Compound, Symmetry, Theory, E_f [eV atom⁻¹]
monoclinic Sc2Ga2Te, C2/m, ML-DFT (r2SCAN), -0.9
rhombohedral Sc4Ir3Hg2, R-3m, ML-DFT (r2SCAN), -0.8
rhombohedral FeTi(BO3)2, R-3, ML-r2SCAN+U, -2.6
orthorhombic UW7O24, Cmmm, ML-DFT (r2SCAN), -2.4
Cd2TeO5, C2/c, ML-DFT (r2SCAN), -1.2
trigonal Be3TeSe2, P3m1, ML-r2SCAN+rVV10, -0.7
monoclinic In7AgPd7F30, C2/c, ML-DFT (r2SCAN), -2.1
orthorhombic Ba2OBr2, Ibam, ML-DFT (r2SCAN), -2.7
rhombohedral As2S3, R-3m, ML-HSE06+D3, -0.1
tetragonal Na4Bi3, I4/mmm, ML-vdW-DF3-opt2, -0.3
Ca2AlGe, P4332, ML-DFT (r2SCAN), -0.5
orthorhombic CsHf4Ti2Si10Te2, Amm2, ML-r2SCAN+rVV10, -0.7
PtMnO4, C2/m, ML-r2SCAN+U, -1.2
orthorhombic RuW2O6, Pbcn, ML-DFT (r2SCAN), -1.9
GdY4Al4B7O24, P1, ML-r2SCAN+rVV10, -3.3
monoclinic Ca2Mo3I4O16, P2_1, ML-r2SCAN+U, -1.6
cubic La2Ag5Ga5, Fm-3m, ML-DFT (PBEsol), -0.4
triclinic SrLi4Ag2Sn4Au, P-1, ML-DFT (r2SCAN), -0.4
Pr2Al2Cu5B9Mo9, Amm2, ML-DFT (r2SCAN), -0.4
triclinic Rb2Cd4MnO4(ClO4)(OH)8, P1, ML-DFT (r2SCAN), -1.1
AuInGa, R-3m, ML-DFT (r2SCAN), -0.2
monoclinic La3Rh2Ni4, C2/m, ML-DFT (r2SCAN), -0.4
Th2Ti4Ni3W9, P4/mmm, ML-DFT (r2SCAN), -0.1
rhombohedral Sm7InW6O30, R-3, ML-r2SCAN+U, -3.0
orthorhombic KY(SeO3)2, Pnma, ML-DFT (r2SCAN), -1.9
monoclinic KNaMnI4, P2_1/m, ML-r2SCAN+U+rVV10, -1.2
trigonal Ca2RhIrO6, P-3m1, ML-DFT (r2SCAN), -1.8
Bi7Ir3O18, Cm, ML-DFT (r2SCAN), -1.1
Y2Sc3, Pmn21, ML-DFT (r2SCAN), 0.1
orthorhombic Ge6MgIn5, Immm, ML-DFT (r2SCAN), 0.1
orthorhombic La3GeN, Cmcm, ML-r2SCAN+rVV10, -1.0
monoclinic Sr2ScRuO6, C2/m, ML-DFT (r2SCAN), -2.8